These calculated values have been blurred a little, so none is exact

With approximate HSE, we obtain for an arsenic–hydrogen defect pair (As_C–Hᵢ) in cubic C (carbon) (space group Fd3̄m, cubic) (remark: As_C–H_i(+2) is lower with its parts further apart) a double donor level (+1/+2) above Ev of 0.56 eV.
With approximate HSE, we obtain for a nitrogen vacancy in zinc-blende boron nitride (remark: v_N can rearrange into a lower defect) a double donor level (+1/+2) above Ev of 1.04 eV.
Calculations on an aluminum–carbon defect pair (Al_Ga–C_Ga) in wurtzite gallium nitride with approximate HSE yield a double donor level (+1/+2) above Ev of 0.44 eV.
Calculations on F on O's site next to a vacancy of O in monoclinic HfO2 (space group P21/c) with approximate HSE yield a double donor level (+1/+2) above Ev of 3.84 eV.
Calculations on an arsenic–carbon defect pair (As_Si–C_Si) in 4H-silicon carbide with approximate HSE (remark: at or just beyond a band edge in HSE06) yield a transition level (-1/+1) above Ev of 2.98 eV.
Calculations on a carbon–calcium defect pair (C_O–Ca_Al) in alpha-aluminum oxide (space group R3̄c, rhombohedral) with approximate HSE (remark: C_O–Ca_Al(+5) may not be converged; the host may rearrange around C_O–Ca_Al(+3)) yield a transition level (+3/+5) above Ev of 2.35 eV.
With approximate HSE, we obtain for Cl on O's site next to F on O's site in monoclinic ZrO2 (space group P21/c) a double donor level (+1/+2) above Ev of 4.68 eV.
Calculations on Ga on Hf's site next to Ga on Hf's site in HfZrO4 (space group Pc) (an ordered alloy) with approximate HSE (remark: some electrons of Ga_Hf–Ga_Hf(-4) may be the host's own) yield a transition level (-4/-2) above Ev of 5.62 eV.
Calculations on a silicon–tin defect pair (Si_Ga–Sn_Ga) in monoclinic InGaZnO₄ (IGZO) (space group P2/m, monoclinic) (ordered arrangement of the alloy atoms) with approximate HSE (remark: at or just beyond a band edge in HSE06) yield a transition level (0/+2) above Ev of 2.57 eV.
With approximate HSE, we obtain for a fluorine–vacancy defect pair (F_O–V_Y) in cubic yttria (space group Ia3̄, cubic) (remark: the host may rearrange around F_O–v_Y(+2); the host may rearrange around F_O–v_Y(+1)) a double donor level (+1/+2) above Ev of 0.77 eV.
With approximate HSE, we obtain for a nitrogen–hydrogen defect pair (N_O–Hᵢ) in sinoite (disilicon dinitride oxide) a transition level (-2/0) above Ev of 5.52 eV.